Predictions of a model fitted to DFT for materials that may not exist (not first-principles results):

Calculations on SrLaIn2 (P4/mmm) with ML-r2SCAN yield an interband ε2 (1.25 eV) of 26.0. Calculations on LaCuRu2Ge2 (P4mm) with ML-r2SCAN yield an interband ε2 (1.25 eV) of 23.1. With ML-r2SCAN, we obtain for La$_{2}$YZr$_{2}$AgIn$_{3}$ (Amm2, #38) an interband ε2 (1.25 eV) of 31.5. Calculations on BaRh$_{3}$ (R$\bar{3}$m, #166) with ML-r2SCAN yield an interband ε2 (1.25 eV) of 38.2. Calculations on La$_{3}$Cu$_{9}$Zn$_{2}$ (P1, #1) with ML-r2SCAN yield an interband ε2 (1.25 eV) of 34.8. Calculations on La$_{3}$Ni$_{3}$Sn$_{10}$Ge$_{2}$Pt$_{2}$ (Pmc2$_{1}$, #26) with ML-r2SCAN yield an interband ε2 (1.25 eV) of 33.3. Calculations on MgTiCoCu (Pnc2, #30) with ML-r2SCAN yield an interband ε2 (1.25 eV) of 27.3. Calculations on KNaZnIn$_{3}$ (P2/m, #10) with ML-r2SCAN yield an interband ε2 (1.25 eV) of 27.8.